Machine-learning estimates, not calculations

compound  space group  system  functional  result
sinoite (Si2N2O)  -  Ti_Si–Li_i complex  ML-HSE  pairing energy (Ti_Si^{-} + Li_i^{-} -> (Ti_Si–Li_i)^{2-}, > 0 is attractive) 0.3 eV
monoclinic ZrO2  No. 14  Ga_O–Cr_i complex  estimated HSE  pairing energy (Ga_O^{0} + Cr_i^{+} -> (Ga_O–Cr_i)^{+}, > 0 is attractive) 1.32 eV
cuprite (Cu2O)  -  Cd_Cu–Mg_Cu complex  ML-predicted HSE  pairing energy (Cd_Cu^{0} + Mg_Cu^{0} -> (Cd_Cu–Mg_Cu)^{0}, > 0 is attractive) 0.68 eV
CuAu-I ordered In0.5Ga0.5As  -  C_As–Na_Ga complex, an ordered alloy  ML-predicted HSE  pairing energy (neutral defects, > 0 is attractive) 0.56 eV
polar orthorhombic HfO2  No. 29  Zr_Hf–Mn_i complex  ML-estimated HSE  pairing energy (neutral defects, > 0 is attractive) 0.09 eV
Si  -  Be_Si–V_Si complex  ML-HSE  pairing energy (Be_Si^{2-} + V_Si^{2+} -> (Be_Si–V_Si)^{0}, > 0 is attractive) 2.08 eV
4H-SiC  P63mc  Ag on Si's site next to Ge on Si's site  ML-HSE  pairing energy (neutral defects, > 0 is attractive) -0.07 eV
HfSiO4  No. 141  Sc_Hf–V_O complex  estimated HSE  pairing energy (Sc_Hf^{-} + V_O^{2-} -> (Sc_Hf–V_O)^{3-}, > 0 is attractive) -0.75 eV
tetragonal rutile SnO2  -  I_O–Si_Sn complex  estimated HSE  pairing energy (I_O^{+} + Si_Sn^{0} -> (I_O–Si_Sn)^{+}, > 0 is attractive) 0.78 eV
GaN  -  Ba_Ga–F_i complex  ML-predicted HSE  pairing energy (Ba_Ga^{-} + F_i^{-} -> (Ba_Ga–F_i)^{2-}, > 0 is attractive) 0.39 eV
bixbyite In2O3  -  Ga_O–Se_O complex  estimated HSE  pairing energy (neutral defects, > 0 is attractive) 0.95 eV
cubic diamond (C)  -  B_C–Si_C complex  estimated HSE  pairing energy (B_C^{-} + Si_C^{0} + h⁺ -> (B_C–Si_C)^{0}, > 0 is attractive) 0.29 eV
cubic Y2O3  No. 206  C_Y–O_i complex  ML-HSE  pairing energy (neutral defects, > 0 is attractive) 3.23 eV
ordered Hf0.5Zr0.5O2  No. 7  Cu_Zr–Ge_Zr complex, an ordered alloy  ML-predicted HSE  pairing energy (Cu_Zr^{-} + Ge_Zr^{0} -> (Cu_Zr–Ge_Zr)^{-}, > 0 is attractive) 0.59 eV
Ge  -  Si_Ge–Zn_Ge complex  ML-HSE  pairing energy (neutral defects, > 0 is attractive) -0.05 eV
rhombohedral perovskite LaAlO3  -  Hf_La–Li_i complex  ML-predicted HSE  pairing energy (neutral defects, > 0 is attractive) 0.38 eV